Output of a DFT surrogate for known or invented materials

Crystal & Symmetry & System & Theory & Remark & Result \\
\hline
MoIr$_{3}$–GaN(0001) interface & - & - & ML-DFT (r2SCAN) & - & interface energy E$_{int}$ 1.73 J m-2 \\
MoRu$_{2}$MnLa$_{2}$ & P4mm & (Mn_Mo + Mo_Mn) defect complex, charge: 0 & ML-DFT (r2SCAN) & - & close anti-site pair energy -0.01 eV \\
monolayer GaS on Ru(11-20) & - & - & ML-r2SCAN+rVV10 with HSE06 band edges & this method failed a lab check & n-type SBH 0.93 eV \\
Th2CoAs & P21/m & (112) surface & ML-DFT (r2SCAN) & - & surface energy 1.03 J m-2 \\
(0 1 0)-oriented Sr$_{6}$MgAg$_{2}$ surface & Immm & - & ML-DFT (r2SCAN) & - & work function Φ 2.61 eV \\
(1 1 1)-oriented MgInRhAu surface & Fm-3m & - & ML-RPBE & - & RPBE adsorption energy of CO -1.01 eV \\
Ti3C2 & R-3m & - & ML-r2SCAN+rVV10 & - & B$_{0}$ 163 GPa \\
Nd$_{3}$MnAl$_{5}$O$_{14}$ & P321 & - & ML-r2SCAN+U & - & hole eff. mass 5.8 m0 \\
amorphous Al77Si14Fe9 oxide & - & - & ML-r2SCAN+rVV10 & a learned potential made the glass & Young modulus 139 GPa \\
TiSi2 on AlGaN2(10-10) & - & - & ML-r2SCAN with HSE06 band edges & this method failed a lab check & n-type SBH 1.33 eV \\
SrTl(100) (Pm-3m) with a NbAs(001) (I4$_{1}$md) overlayer & - & - & ML-r2SCAN+rVV10 & this method failed a lab check & work of separation per unit area 2.61 J m-2 \\
HgGe$_{2}$AsP$_{2}$ & C2/c & - & ML-hybrid DFT (HSE06) & - & estimated bandgap 0.81 eV \\
amorphous germanium-silicon-tellurium-selenium (42 at.% Ge, 12 at.% Si, 5 at.% Te and 41 at.% Se) & - & - & ML-r2SCAN with HSE06's shift & a learned potential made the glass; this method failed a lab check & estimated Tauc-plot optical bandgap 0.84 eV \\
(21-30)-oriented Mg$_{4}$Ti$_{2}$Te$_{3}$Pd$_{3}$Pt surface & P6$_{3}$mc & - & ML-DFT (r2SCAN) & - & surface energy 0.86 J m-2 \\
NaSrN & Pnma & at 300 K & ML-DFT (r2SCAN) & - & κ$_{L}$ (isotopically pure) 3.7 W m-1 K-1 \\
(01-12)-oriented Ba$_{3}$(NbO$_{4}$)$_{2}$ surface & R-3m & - & ML-r2SCAN+rVV10 & - & valence band maximum below the vacuum level 5.84 eV \\